formula & functional & segregation free energy at grain boundaries (ΔF$_{seg}$) [eV] \\
\hline
Mn in Mo at 700 K & ML-r2SCAN & -0.38 \\
thallium in iridium at 650 K & ML-r2SCAN & -1.13 \\
phosphorus in aluminum at 500 K & ML-r2SCAN & -0.60 \\
Pb in Au at 550 K & ML-r2SCAN & -0.48 \\
iron in aluminum at 900 K & ML-r2SCAN & -0.34 \\
La dissolved in Co (hcp) at 850 K & ML-r2SCAN & -1.79 \\
zinc in gold at 400 K & ML-r2SCAN & -0.18 \\
C in hcp Co at 550 K & ML-r2SCAN & -0.56 \\
Rh in hcp Co at 800 K & ML-r2SCAN & -0.18 \\
beryllium in copper at 700 K & ML-r2SCAN & -0.40 \\
technetium in copper at 650 K & ML-r2SCAN & -0.30 \\
carbon in aluminum at 450 K & ML-r2SCAN & -0.51 \\